Surrogate-model predictions

When I4/mcm Ta2B(001) on P6/mmm NbAu2(11-20) is calculated with ML-predicted r2SCAN+rVV10, the work of separation is 4.55 J/m².

We ran ML-predicted r2SCAN+rVV10 on a cubic ScS(100)/TaN(10-11) [P-6m2] junction and found that its work of separation is 2.84 J/m².

When an orthorhombic PtSi(011)/tetragonal RbAgO(110) junction is calculated with ML-predicted r2SCAN+rVV10 (remark: this method failed a lab check: work of separation), the work of separation is 0.66 J/m².

We ran ML-predicted r2SCAN+rVV10 on I4/mmm Ca4P2O(001) on Cmcm CaSO4(010) and found that its work of separation is 0.4 J/m².

When a cubic Ta3Al2C(110)/cubic Rb2PbCl6(110) junction is calculated with ML-predicted r2SCAN+rVV10 (remark: this method failed a lab check: work of separation), the work of separation is 1.99 J/m².

We ran ML-predicted r2SCAN+rVV10 on a hexagonal Be(10-11)/orthorhombic BaMgF4(010) junction (remark: this method failed a lab check: work of separation) and found that its work of separation is 0.58 J/m².

We ran ML-predicted r2SCAN+rVV10 on a rhombohedral Ti5Al2C3(0001)/tetragonal Cu2CdSiTe4(103) junction (remark: this method failed a lab check: work of separation) and found that its work of separation is 2.83 J/m².

When a hexagonal TaSi2(0001)/tetragonal Mo3B2(110) junction is calculated with ML-predicted r2SCAN+rVV10, the work of separation is 4.87 J/m².

We ran ML-predicted r2SCAN+rVV10 on a B2 YbIn(110)/hexagonal Ru7B3(11-20) junction and found that its work of separation is 3.48 J/m².

We ran ML-predicted r2SCAN+rVV10 on a tetragonal V8N(100)/cubic Nb3Ge(110) junction and found that its work of separation is 4.9 J/m².

We ran ML-predicted r2SCAN+rVV10 on Pnma Cr3C2(001) on Fd-3m LaMg2(100) and found that its work of separation is 2.75 J/m².

We ran ML-predicted r2SCAN+rVV10 on a cubic GaAs(100)/tetragonal Sr2ZnN2(001) junction and found that its work of separation is 1.45 J/m².

When a cubic Fe(100)/cubic AuZn(100) junction is calculated with ML-predicted r2SCAN+rVV10, the work of separation is 3.55 J/m².

When a fcc Cu(111)/trigonal CaMg2Sb2(10-11) junction is calculated with ML-predicted r2SCAN+rVV10 (remark: this method failed a lab check: work of separation), the work of separation is 1.35 J/m².

When Pd(001)/MgCO3(10−14) is calculated with ML-predicted r2SCAN+rVV10 (remark: this method failed a lab check: a work of adhesion's change between two substrates), the work of separation is 0.67 J/m².

When a trigonal SiTe2(0001)/cubic GaP(100) junction is calculated with ML-predicted r2SCAN+rVV10 (remark: this method failed a lab check: work of separation), the work of separation is 0.34 J/m².